| Formula | Theory | Remark | W_sep [J/m²] |
|---|---|---|---|
| trigonal Si3N4(10-10) covered by YGe(111) | ML-r2SCAN+rVV10 | this method failed a lab check | 2.4 |
| I4/mcm SrS2(001) on P4/nmm SmSF(001) | ML-r2SCAN+rVV10 | this method failed a lab check | 0.8 |
| Ti2AlC(0001) covered by LiZn(111) | ML-r2SCAN+rVV10 | this method failed a lab check | 2.5 |
| CuInSe2(110) covered by Mo3Si(110) | ML-r2SCAN+rVV10 | this method failed a lab check | 2.8 |
| Bi2O2Se(103) covered by MoSi2(001) | ML-r2SCAN+rVV10 | this method failed a lab check | 1.7 |
| TaSi2(0001) covered by Mo(110) | ML-r2SCAN+rVV10 | this method failed a lab check | 5.3 |
| RbLuS2(0001) covered by GeSe(001) | ML-r2SCAN+rVV10 | this method failed a lab check | 0.3 |
| P3121 IrGe4(10-10) on Fm-3m Rb2PtCl6(111) | ML-r2SCAN+rVV10 | this method failed a lab check | 0.7 |
| Fd-3m Si(110) on C2/m AlNbO4(001) | ML-r2SCAN+rVV10 | this method failed a lab check | 0.9 |
| P63/mmc Ru(0001) on Im-3m Ta(110) | ML-r2SCAN+rVV10 | this method failed a lab check | 6.0 |
| CuAl(10-1) covered by Fe3Si(111) | ML-r2SCAN+rVV10 | this method failed a lab check | 4.2 |
| Sc2O2S(0001) covered by CdGeAs2(101) | ML-r2SCAN+rVV10 | this method failed a lab check | 0.4 |
| Hf2N2S(0001) covered by Si2CN4(100) | ML-r2SCAN+rVV10 | this method failed a lab check | 1.7 |
| AuSn(0001) covered by Ac(100) | ML-r2SCAN+rVV10 | this method failed a lab check | 2.7 |
| BiGaO3(100) covered by Be(10-10) | ML-r2SCAN+rVV10 | this method failed a lab check | 2.0 |
| AlB2-type YSi2(10-10) covered by Ti3Al(10-10) | ML-r2SCAN+rVV10 | this method failed a lab check | 3.6 |